| compound | symmetry | case | method | remark | result |
|---|---|---|---|---|---|
| Ga3In4Ba | P4/mmm | - | ML-r²SCAN | - | estimated band gap 0.00 eV |
| Ra2CeRuO6 | Fm-3m | - | ML-r²SCAN | - | static dielectric constant 29.5 |
| a-B0.65Si0.35O0.702N0.648 | - | - | ML-r2SCAN with HSE06's shift | a learned potential made the glass; this method failed a lab check | estimated Tauc gap 4.91 eV |
| Ni2Nb2GeS2O14 | R3m | - | ML-HSE06 | - | electronic permittivity 3.64 |
| HfRb2Te3 | C2/m | Te-on-Hf antisite (Te_Hf) | ML-r2SCAN+rVV10 with HSE06 band edges | further charges may be stable | transition level above valence band (+1/0) 0.23 eV |
| Pd2ZnAl4Li2 | C2/m | - | ML-r²SCAN | - | phonon-limited resistivity at 300 K 11.2 μΩ cm |
| SnH2F2 | Im-3m | (100) surface, from the bulk band edges | ML-r2SCAN+rVV10 | - | ionization energy 6.56 eV |
| Fm-3m CaO(100) on F-43m CdTe(111)B | - | - | ML-r2SCAN+rVV10 | this method failed a lab check | work of separation 0.67 J/m² |
| monoclinic Ta2O5 (111)/cubic GaAs (100) heterojunction, fit 2 | - | - | ML-r2SCAN+rVV10 with HSE06 band edges | - | valence offset (film less substrate) -3.74 eV |
| CrUO6 | P21/c | - | ML-r2SCAN+U | - | static dielectric constant 8.5 |
| hexagonal BN (0001)/hexagonal NbN (10-11) | - | - | ML-r2SCAN+rVV10 | this method failed a lab check | work of separation 1.08 J/m² |
| SnSr2O4 | Cmce | (130) surface | ML-r²SCAN | - | surface energy 1.06 J/m² |